Values estimated by a neural network (not simulated directly)

Calculations on V9O21(AsO4) (space group P-1) with ML-DFT (r2SCAN) yield a hole effective mass m_p* of 4.6 m₀.
Calculations on TlTa on amorphous HfO2 with ML-DFT (r2SCAN) (remark: a learned potential made the glass; this method failed a lab check) yield an effective work function (EWF) of 3.96 eV.
Calculations on amorphous As74Ge26 oxide with ML-r2SCAN with HSE06's shift (remark: a learned potential made the glass; this method failed a lab check) yield a predicted E_Tauc of 4.40 eV.
Calculations on the interface between Ag(001) and B-terminated aluminium diboride-type ScB₂(0001) with ML-r2SCAN+rVV10 (remark: this method failed a lab check) yield a work of separation W_sep of 2.89 J/m².
With ML-DFT (r2SCAN), we obtain for orthorhombic Ba₅F₂HfN₄ (space group Amm2) a high-frequency relative permittivity of 5.28.
With ML-DFT (r2SCAN), we obtain for Sc3Zr2 (space group P4/mmm) a modulus of rigidity of 36.6 GPa.
With ML-DFT (r2SCAN), we obtain for cubic AuCoO₈W₃ (space group F4̄3m) (remark: without LO-TO splitting) an ω_max(Γ) of 842 1/cm.
With ML-r2SCAN+rVV10, we obtain for monoclinic Br₆KTl₃ (space group P2₁/c) an electron effective mass of 2.38 m₀.
With ML-r2SCAN+rVV10 with HSE06 band edges, we obtain for the Pt₂Si₃(0001)/BaO(100) interface (remark: this method failed a lab check) a Schottky barrier to the conduction band of 0.32 eV.
With ML-DFT (r2SCAN), we obtain for monoclinic Al₇Cu₂Gd₄NO₂₃Si₃ (space group C2) a modulus of rigidity of 89 GPa.
With ML-r2SCAN with HSE06 band edges, we obtain for Zn on the O site in hexagonal OZn (space group P6₃mc) (remark: further charges may be stable) a (0/-1) acceptor level above the valence band of 2.81 eV.
With ML-DFT (r2SCAN), we obtain for the (110) surface plane of orthorhombic Co₃O₃S₂Sr₂ (space group Pbam) a surface energy γ of 0.86 J/m².
With ML-DFT (r2SCAN), we obtain for monoclinic KO₇P₂Sc (space group P2₁/c) a predicted band gap of 5.56 eV.
With ML-DFT (r2SCAN), we obtain for largely disordered La on amorphous ZrO2 (remark: a learned potential made the glass) a rigid work of separation of 4.24 J/m².
With ML-r2SCAN with HSE06 band edges, we obtain for N replacing O in cubic CaO (space group Fm3̄m) (defect formation energy minimized over growth conditions) (remark: further charges may be stable) an E_form (E_F at midgap) of 0.92 eV.
With ML-DFT (r2SCAN), we obtain for the (102) surface plane of tetragonal CuGaTe₄Zn₂ (space group I4̄2m) a surface energy γ of 0.37 J/m².
Calculations on tetragonal BaCsO₄Pu (space group I4mm) with ML-DFT (r2SCAN) yield a high-frequency relative permittivity of 4.27.
Calculations on an isolated Al solute atom in hexagonal La (space group P6₃/mmc) with ML-DFT (r2SCAN) yield an enthalpy of dissolution of the solute from its elemental form of -0.65 eV.
Calculations on a-(SnO$_2$)$_{0.742}$(GeO$_2$)$_{0.183}$(Ga$_2$O$_3$)$_{0.075}$ with ML-DFT (r2SCAN) (remark: a learned potential made the glass) yield a static relative permittivity ε_r of 13.4.
Calculations on orthorhombic AlCu₂Se₂Te (space group Cmc2₁) with ML-DFT (r2SCAN) yield a plasma frequency of 2.35 eV.
Calculations on tetragonal As₃Ca₂InRh₄ (space group P4̄m2) with ML-DFT (r2SCAN) yield a predicted band gap of 0.00 eV.
With ML-r2SCAN on a learned potential's paths, we obtain for Sc diffusing interstitially in monoclinic HfSc₃Sn (space group P2/m) (path: the easiest) a barrier height for migration of 0.31 eV.
With ML-r2SCAN+rVV10 with HSE06 band edges, we obtain for the interface between Ta(110) and monoclinic tungsten trioxide-type WO₃(010) a Schottky barrier to the conduction band of -0.17 eV.
With ML-DFT (r2SCAN), we obtain for trigonal AgSb₃Sn₂ (space group P3̄m1) a modulus of rigidity of 24.2 GPa.